# Properties predicted by machine learning for real and hypothetical materials (not calculations)

tetragonal Ti₂MoRh [P4/mmm], (211) facet | ML-r2SCAN meta-GGA | γ_surf: 2.63 J/m^2
tetragonal HfRuIr₂ [P4/mmm], (113) facet | ML-r2SCAN meta-GGA | γ_surf: 2.69 J/m^2
tetragonal Cs₃ZnBr₅ [I4/mcm], (310) facet | ML-r2SCAN meta-GGA | γ_surf: 0.16 J/m^2
monoclinic BaCa₃Ge₈F₄₀ [Cm], (111) facet | ML-r2SCAN meta-GGA | γ_surf: 0.28 J/m^2